ML-r2SCAN+U gives monoclinic Na<sub>2</sub>CuBaF<sub>6</sub> [P2<sub>1</sub>/c, #14] a mean atomic volume of 14.7 A^3/atom. ML-r²SCAN predicts that orthorhombic MgScTi<sub>2</sub>N<sub>4</sub> [Imma, #74] has an ε′(633 nm) of 6.3. ML-r2SCAN with HSE06 band edges predicts that a Sr-for-O substitution in pyrochlore In<sub>2</sub>Ge<sub>2</sub>O<sub>7</sub> (in the growth limit that most favours this defect) (remark: further charges may be stable) has a defect formation energy of the 0 charge state for E<sub>F</sub> at the valence band edge of 5.99 eV. ML-r²SCAN predicts that rhombohedral Ca<sub>4</sub>MgZn<sub>5</sub>Ni<sub>8</sub> [R3m, #160] has an E-modulus of 97 GPa. ML-r²SCAN predicts that monoclinic RhZn<sub>4</sub>Ti [C2/c, #15] has a reflectance at the dip of 47.0 %. ML-r2SCAN+rVV10 gives KCdAsBr6 [P312] a density of states effective mass of holes of 12.7 mₑ. ML-r²SCAN predicts that triclinic Na<sub>5</sub>Mg<sub>3</sub>BTe<sub>4</sub>S<sub>3</sub> [P1, #1] has an energy separation to the next conduction band of 0.38 eV. ML-r²SCAN predicts that Ga5Sb3Se2O [Pmm2] has a polaron effective mass m<sub>p</sub>* (holes) of 0.43 mₑ. ML-r²SCAN predicts that tetragonal Rb<sub>2</sub>HgO<sub>2</sub> [I4/mmm, #139] has a sub-bandgap reflectance of 0.071. ML-r2SCAN+rVV10 predicts that a tetragonal HfSiS(001)/h-YInO<sub>3</sub>(10-10) stack has a d<sub>min</sub> (film–substrate) of 2.27 angstrom. ML-r²SCAN gives hexagonal Cr<sub>4</sub>SbGeC<sub>2</sub> [P6<sub>3</sub>/mmc, #194] a DOS at the Fermi level of 0.522 per eV per atom. ML-r²SCAN predicts that trigonal Mg<sub>9</sub>Ti<sub>3</sub>Zn<sub>4</sub>SiGe<sub>3</sub>Rh<sub>12</sub> [P-3m1, #164] has a bulk modulus of 143 GPa.